Predictions of a model fitted to DFT for known or invented materials (not calculations).

According to ML-r2SCAN+rVV10, the ScNi2(100)/SrBi2O4(100) interface has an interface dipole of 1.50 eV.